## InGa$_{3}$N$_{4}$(010) [wurtzite (11-20)] on top of WSe$_{2}$(0001)
ML-r2SCAN+rVV10 with HSE06 band edges results
valence-band offset (film minus the substrate): -0.69 eV

## orthorhombic ZnAlON (Pca2$_{1}$), point defect O$_\text{N}$
ML-DFT-HSE06 results
remark: further charges may be stable
ε(+1/0) − E$_{v}$: 3.66 eV

## monoclinic CaZnO$_{2}$ (C2/c)
ML-DFT-r2SCAN results
bulk modulus K: 113 GPa

## amorphous Hf58La21W21 oxide
ML-DFT-r2SCAN results
remark: a learned potential made the glass
static relative permittivity: 18.1

## In0.625Al0.375As0.5625P0.4375/In0.6875Ga0.3125As0.5P0.5 on GaAs0.25Sb0.75(001)
ML-HSE06 + spin-orbit coupling results
remark: this method failed a lab check
valence-band offset (first layer minus the second layer): -0.16 eV

## tetragonal NaYNb$_{2}$S$_{7}$ (I-4m2)
ML-DFT-r2SCAN results
bulk modulus K: 45.8 GPa

## V$_{3}$Si/AlGaN$_{2}$(0001) stack
ML-r2SCAN with HSE06 band edges results
remark: this method failed a lab check
E$_{c}$ − E$_{F}$ at the interface: 0.87 eV

## ScZr (P-6m2), (11-22) surface
ML-DFT-PBEsol results
surface energy per unit area: 1.62 J/m²

## TlLaO3 (P63cm), O on Tl's site, in the growth that favours it most
ML-r2SCAN with HSE06 band edges results
remark: further charges may be stable
formation energy for E$_{F}$ in the middle of the band gap: 3.72 eV

## rhombohedral Sm$_{5}$YN$_{4}$ (01-15) surface (R-3m)
ML-DFT-r2SCAN results
WF: 2.61 eV

## monoclinic Ba$_{3}$SrTiGe$_{3}$O$_{12}$ (Cc)
ML-r2SCAN+U results
remark: without LO-TO splitting
top zone-centre optical mode: 860 cm⁻¹

## rhombohedral CaRuAs$_{2}$Te$_{6}$ (R3m)
ML-DFT-r2SCAN results
heat of formation: -0.35 eV atom⁻¹

## melt-quenched amorphous Sn$_{13}$Lu$_{9}$As$_{23}$Se$_{55}$
ML-r2SCAN+rVV10 results
remark: a learned potential made the glass
Young's modulus: 22.8 GPa

## monoclinic Mn$_{3}$Au$_{5}$ (110) surface (C2/m)
ML-RPBE results
E$_{ad}$ of O using RPBE: 0.65 eV

## Zr$_{3}$O(0001) contact on FeBO$_{3}$(0001)
ML-r2SCAN+rVV10 with HSE06 band edges results
remark: this method failed a lab check
E$_{c}$ − E$_{F}$ at the interface: 0.97 eV

## trigonal CsLiMg$_{12}$Ga$_{2}$ (P-3m1)
ML-r2SCAN+rVV10 results
shear modulus of elasticity: 17.4 GPa